Formula  Theory  Remark  Schottky barrier Φ<sub>n</sub> [eV]
Tl(10-10)–1L-HfS<sub>2</sub> interface  ML-r²SCAN+rVV10 with HSE06 band edges  this method failed a lab check  0.2
TiN(100)–1L-ZrSe<sub>2</sub> interface  ML-r²SCAN+rVV10 with HSE06 band edges  this method failed a lab check  0.2
Sb(0001)–1L-WS<sub>2</sub> interface  ML-r²SCAN+rVV10 with HSE06 band edges  this method failed a lab check  0.4
RhTe<sub>2</sub>–1L-GaSe interface  ML-r²SCAN+rVV10 with HSE06 band edges  this method failed a lab check  1.5
TaC(100)–1L-SnSe<sub>2</sub> interface  ML-r²SCAN+rVV10 with HSE06 band edges  this method failed a lab check  0.0
monolayer PtS2 on Mo(111)  ML-r²SCAN+rVV10 with HSE06 band edges  this method failed a lab check  1.7
TiS<sub>2</sub>–1L-SnO interface  ML-r²SCAN+rVV10 with HSE06 band edges  this method failed a lab check  3.2
Co(0001)–1L-ZrSe<sub>2</sub> interface  ML-r²SCAN+rVV10 with HSE06 band edges  this method failed a lab check  0.3
NbS<sub>2</sub>–1L-WSi<sub>2</sub>N<sub>4</sub> interface  ML-r²SCAN+rVV10 with HSE06 band edges  this method failed a lab check  2.4
Td-MoTe<sub>2</sub>–1L-MoSi<sub>2</sub>N<sub>4</sub> interface  ML-r²SCAN+rVV10 with HSE06 band edges  this method failed a lab check  1.0
Ru(10-11)–1L-MoSi<sub>2</sub>N<sub>4</sub> interface  ML-r²SCAN+rVV10 with HSE06 band edges  this method failed a lab check  0.1
Ru(10-11)–1L-TiS<sub>3</sub> interface  ML-r²SCAN+rVV10 with HSE06 band edges  this method failed a lab check  0.0
monolayer Bi2Te3 on HfSiS  ML-r²SCAN+rVV10 with HSE06 band edges  this method failed a lab check  -0.3
Sc(0001)–1L-ZrS<sub>3</sub> interface  ML-r²SCAN+rVV10 with HSE06 band edges  this method failed a lab check  -0.1
PtTe<sub>2</sub>–1L-PdSe<sub>2</sub> interface  ML-r²SCAN+rVV10 with HSE06 band edges  this method failed a lab check  0.8
Cu(110)–1L-PtS<sub>2</sub> interface  ML-r²SCAN+rVV10 with HSE06 band edges  this method failed a lab check  1.0